Rough figures, taken from calculations and perturbed at random

Within approximate HSE06, the Li(Be)-F(O) associate in wurtzite beryllium oxide in P6_3mc is found to have a (+/0) donor level below the conduction band of 9.26 eV.
The O(i)-H(i) associate in bixbyite yttria was studied in approximate HSE06, where its (-/3-) transition level above the valence band equals 4.01 eV.
Within approximate r2SCAN, S migration by the interstitial mechanism in SrTiO3 in I4/mcm (tetragonal, charge 0) is found to have an E_mig for 3D diffusion of 0.72 eV.
Interstitial H next to interstitial H in 3C-SiC in F-43m was studied in approximate HSE06, where its association energy ((H(i)–H(i))^•• formed from H(i)^• + H(i)^•, positive = bound) equals -0.48 eV.
Within approximate HSE06, the F(i)-S(O) associate in alpha-quartz silica in P3_221 (remark: F_i can rearrange into a lower defect) is found to have an association energy ((S(O)–F(i))^• formed from S(O)^• + F(i)^×, positive = bound) of 3.08 eV.
Within approximate HSE06, the As(Te)-As(Te) associate in CdTe (cadmium telluride) (remark: a lower state of As_Te–As_Te(+1) may be missing; the host may rearrange around As_Te(+1)) is found to have an association energy ((As(Te)–As(Te))^• formed from As(Te)^× + As(Te)^•, positive = bound) of 0.66 eV.
Within approximate r2SCAN, the Ti–vacancy pair moving on the Zn sublattice in ZnTe (zinc telluride) (net charge 0) is found to have an E_mig for 3D diffusion of 1.28 eV.
The H(i)-H(i) associate in CaF2 (calcium fluoride) in Fm-3m was studied in approximate HSE06, where its association energy ((H(i)–H(i))^× formed from H(i)′ + H(i)^•, positive = bound) equals 4 eV.